Estimates, from a fitted model

For each compound: ML-estimated direct band gap [electron volts]; ML-estimated Vickers hardness [GPa]; ML-estimated thermal conductivity [W/(m K)]
PbCdS3: 1.85, 1.51, 0.93
Cd0.97Cu0.03O: 2.09, 4.07, 6.2
CaYTiCrO6: 3.02, 12.1, 2.48
LiLu0.97Ti0.03O2 (space group R-3m): 5.50, 6.8, 4.38
Sn0.39Ge0.61S: 1.45, 0.96, 1.00
Li2MgCl4: 7.88, 0.76, 1.85
Sr2TiGeO6: 4.25, 11.7, 5.6
Bi2Te2.2Se0.8: 0.19, 1.06, 1.04
SiAg2S3: 2.91, 1.78, 0.274
Ta0.57Hf0.5N0.5O1.43: 2.33, 14.7, 4.51
Er2Ni2O5 (space group Pna21): 3.28, 9.0, 3.14
CsCa0.98Tm0.02Cl0.51Br2.49: 6.58, 0.431, 0.74
K3LaBr6: 5.46, 0.432, 0.71
Ag2GeO3: 1.71, 3.07, 1.15
Na2Nb4S11: 1.13, 2.38, 1.82
Cs2AgBiBr0.33I5.67: 1.90, 0.70, 0.273
RuGe4P4: 1.63, 8.7, 6.9
Hf0.001Ti0.019Hg0.97Sb0.02S: 1.52, 0.75, 0.63
CsHg3F7: 4.17, 1.18, 0.73
Ga2Ag2Bi2S3F8: 3.67, 2.03, 0.75
SnSe0.43S0.57: 1.13, 0.65, 1.09
Cu3Ag2Sn2Se8: 0.70, 1.69, 0.82
SrYCuSe3: 2.27, 2.28, 1.39
Sr2Si3Sb7: 0.80, 3.01, 2.44
LiCaDyGe3Se6: 1.49, 2.41, 0.71
Ga2NiTe4: 0.65, 2.22, 2.43
ordered AlTlTe1.5S0.5: 1.30, 1.10, 0.51
Y3As5O12: 4.62, 4.50, 3.18
Ca3OsO5Cl2: 1.84, 3.88, 2.25
Sm0.05Sb1.95Se3: 1.14, 0.86, 0.81
Ta0.3Hf0.5N0.7O1.5: 3.49, 10.0, 3.98
CoSb4W6Se19: 0.90, 2.19, 1.86